Estimates, from a fitted model

# ML-estimated resistivity [μΩ·cm]; ML-estimated thermal conductivity [W/(m K)]
Fe3NiCe (space group I4mm) is 99 6.3
Y4N3 is 43.1 23.2
Yb5MnPb3 is 133 1.07
Au2PrAs2 is 82 10.1
HoTi2Ge2 is 86 12.2
GeCoMoFe is 202 8.4
Re6Y4O19 is 272 3.95
TaIn is 49.2 20.0
Ta3Sb7 is 65 11.3
Lu3GdB is 112 6.5
PdGa3Ba2 is 108 7.1
NdPd0.05Pt0.95Zn3 is 39.6 20.3
ScV2 is 81 14.7
NiTl3O is 71 10.8
Y2CTe is 69 7.1
LaMn3.8B9.2 is 73 17.6
Nb2V3C4 is 42.2 31.9
BRh2 is 45.0 20.0
Ir4Er3Ge4 is 166 6.7
CePtSn3.6Zn0.4 is 74 11.1
Ru2I is 96 10.3
Ca0.2Dy0.8Os4P12 is 552 6.1
Rh4Hf2P3 is 127 6.0
AlFe2O2 is 134 7.6